Rough figures, taken from calculations and perturbed at random

Calculations on interstitial vanadium diffusion in AlAs (+2 charge state, unpaired electrons: 3) with approximate DFT (r2SCAN) yield a migration barrier (in all three dimensions) of 1.88 eV.